Estimates for ideal, clean interfaces

With ML-predicted r²SCAN+rVV10, we obtain for P6/mmm SrAg5(11-21) on R-3c Al2O3(01-12) (remark: this method failed a lab check: work of separation) a work per unit area to separate the interface into two free surfaces of 1 J/m².

With ML-predicted r²SCAN+rVV10, we obtain for V3B2(201) (P4/mbm)/MgAg(110) (Pm-3m) a work per unit area to separate the interface into two free surfaces of 2.8 J/m².

Calculations on the Ni(111)–LaGaO3(120) interface with ML-predicted r²SCAN+rVV10 (remark: this method failed a lab check: a work of adhesion's change between two substrates) yield a reversible work per unit area to separate the interface into two free surfaces of 1.5 J/m².

Calculations on Pm-3m VTc(111) on P63/m Nb3Te4(10-10) with ML-predicted r²SCAN+rVV10 yield a work per unit area to separate the interface into two free surfaces of 3 J/m².